# Learned estimates of DFT results for known or invented materials (not calculations)

With ML-r2SCAN+rVV10, we obtain for R-3m KLaTe2(10-14) on P63mc ZnO(10-10) (remark: this method failed a lab check) a work per unit area to separate the interface into two free surfaces of 0.97 J/m2.

Calculations on BaMoO₃ (100) grown on BaTe₃ (001) with ML-r2SCAN+rVV10 (remark: this method failed a lab check) yield a work per unit area to separate the interface into two free surfaces of 1.02 J/m2.

Calculations on MoB (001) grown on WSe₂ (0001) with ML-r2SCAN+rVV10 (remark: this method failed a lab check) yield a work per unit area to separate the interface into two free surfaces of 0.74 J/m2.

Calculations on P21/c Ca3WO6(010) on Pm-3m FeNi3(110) with ML-r2SCAN+rVV10 (remark: this method failed a lab check) yield a work per unit area to separate the interface into two free surfaces of 1.96 J/m2.

With ML-r2SCAN+rVV10, we obtain for Ibam SiS2(010) on Fd-3m Ca2Nb2O7(110) (remark: this method failed a lab check) a work per unit area to separate the interface into two free surfaces of 0.19 J/m2.

Calculations on YNiSb (110) grown on Ca₃GeO (121) with ML-r2SCAN+rVV10 (remark: this method failed a lab check) yield a work per unit area to separate the interface into two free surfaces of 1.40 J/m2.

With ML-r2SCAN+rVV10, we obtain for Zr₃GeO₈ (001) grown on InVO₄ (011) (remark: this method failed a lab check) a work per unit area to separate the interface into two free surfaces of 1.28 J/m2.

Calculations on MoP (101̄1) grown on orthorhombic BaTiO₃ (100), fit 4 with ML-r2SCAN+rVV10 (remark: this method failed a lab check) yield a work per unit area to separate the interface into two free surfaces of 1.92 J/m2.

With ML-r2SCAN+rVV10, we obtain for FeS₂ (100) grown on Ca₂GeO₄ (101) (remark: this method failed a lab check) a work per unit area to separate the interface into two free surfaces of 0.70 J/m2.

Calculations on KBr (100) grown on BiInO₃ (110) with ML-r2SCAN+rVV10 (remark: this method failed a lab check) yield a work per unit area to separate the interface into two free surfaces of 0.35 J/m2.

Calculations on In₂O₃ (100) grown on rhombohedral MoS₂ (0001) with ML-r2SCAN+rVV10 (remark: this method failed a lab check) yield a work per unit area to separate the interface into two free surfaces of 0.57 J/m2.

With ML-r2SCAN+rVV10, we obtain for In (110) grown on Cu₃Sn (001) (remark: this method failed a lab check) a work per unit area to separate the interface into two free surfaces of 1.44 J/m2.

Calculations on Pt (100) grown on Nb₂₁S₈ (100) with ML-r2SCAN+rVV10 (remark: this method failed a lab check) yield a work per unit area to separate the interface into two free surfaces of 4.98 J/m2.

With ML-r2SCAN+rVV10, we obtain for TiSi₂ (010) (Cmcm) grown on GeSe (001) (remark: this method failed a lab check) a work per unit area to separate the interface into two free surfaces of 1.57 J/m2.

With ML-r2SCAN+rVV10, we obtain for AlSb (110) grown on P₂O₅ (100) (remark: this method failed a lab check) a work per unit area to separate the interface into two free surfaces of 0.17 J/m2.

Calculations on HoNiSb (110) grown on MgO (100) with ML-r2SCAN+rVV10 (remark: this method failed a lab check) yield a work per unit area to separate the interface into two free surfaces of 0.77 J/m2.

With ML-r2SCAN+rVV10, we obtain for R3m MoS2(0001) on I4/mmm Ba2PbO4(001) (remark: this method failed a lab check) a work per unit area to separate the interface into two free surfaces of 0.38 J/m2.

Calculations on La₂BiO₂ (101) grown on Cu₃Al (001) with ML-r2SCAN+rVV10 (remark: this method failed a lab check) yield a work per unit area to separate the interface into two free surfaces of 1.35 J/m2.

Calculations on BaPd (111) grown on TaIr₃ (111) with ML-r2SCAN+rVV10 (remark: this method failed a lab check) yield a work per unit area to separate the interface into two free surfaces of 2.56 J/m2.

With ML-r2SCAN+rVV10, we obtain for Cu₃Sn (100) grown on CaO (100) (remark: this method failed a lab check) a work per unit area to separate the interface into two free surfaces of 0.72 J/m2.

With ML-r2SCAN+rVV10, we obtain for Pnma CoB(001) on R-3m Al4C3(0001) (remark: this method failed a lab check) a work per unit area to separate the interface into two free surfaces of 2.15 J/m2.

With ML-r2SCAN+rVV10, we obtain for SrAg₅ (0001) grown on PdAs₂ (111) (remark: this method failed a lab check) a work per unit area to separate the interface into two free surfaces of 1.99 J/m2.

With ML-r2SCAN+rVV10, we obtain for ZrRu (110) grown on HfSe₂ (0001) (remark: this method failed a lab check) a work per unit area to separate the interface into two free surfaces of 1.49 J/m2.

With ML-r2SCAN+rVV10, we obtain for Mo (110) grown on Sb₂TeSe₂ (0001) (remark: this method failed a lab check) a work per unit area to separate the interface into two free surfaces of 2.00 J/m2.